Machine-learning estimates, not calculations

- monoclinic HfO2, complex of a Fe interstitial defect and a vanadium interstitial defect: surrogate HSE06 hybrid DFT binding energy of the complex (> 0 is attractive) for Fe_i⁺³ + vanadium_i⁺³ ⇌ (Fe_i–vanadium_i)⁺⁶ -1.64 eV